Estimates, from a fitted model

Columns: ML-estimated tensile modulus [GPa]; ML-estimated bulk modulus [GPa]; ML-estimated energy of formation [eV/atom]
Ca$_{0.7}$Ti$_{0.3}$C: 100, 90, -0.36
GdSiP$_{8}$: 90, 60, -0.47
Nb$_{6}$Pd$_{16}$Si$_{7}$: 190, 190, -0.64
AlCu$_{2}$Rh: 200, 170, -0.47
Sc$_{2}$Fe$_{2}$Si$_{2}$C: 220, 150, -0.71
Hf$_{0.5}$Zr$_{0.5}$C$_{2}$: 290, 190, -0.55
SrP$_{3}$: 67, 48, -0.73
MnCuH$_{6}$N$_{2}$: 43, 29, -0.21